Estimates, from a fitted model

Actually the ML-estimated band gap of GaSi0.3Ge0.7AgSe4 is 1.81 eV.

Note that the room-temperature ML-estimated energy gap of MnC2(SO)2 (C2/m) is 3.20 eV.

Regarding Ca₃W₀.₅Mo₀.₅O₆, its ML-estimated band gap E_g is 3.3 electronvolts.

CrHO; ML-estimated band gap; 2.28 eV

Yes — the room-temperature ML-estimated band-gap energy of Cs₃AlBi₂Te₆ is 0.46 electron-volts.

PdGeSe2.5S0.5 [C2/m] exhibits an ML-estimated band gap of 1.4 eV.

The ML-estimated forbidden gap of Tl₄SiTe₃ is roughly 0.21 electron volts.

Importantly, the ML-estimated band gap of GaAs0.31P0.69 is 1.74 eV.

Typical ML-estimated band gap of Ag2SnHgS4: 1.56 eV

> what's the room-temperature ML-estimated bandgap of Al₄.₇₅Ga₀.₂₅C₃N?
2.5 eV

The ML-estimated band gap exhibited by Sr(InSe₂)₂ is 2.28 eV.

If I recall correctly, Sn₀.₂₆Mn₀.₇₄Se has an ML-estimated forbidden gap of 1.46 electronvolts.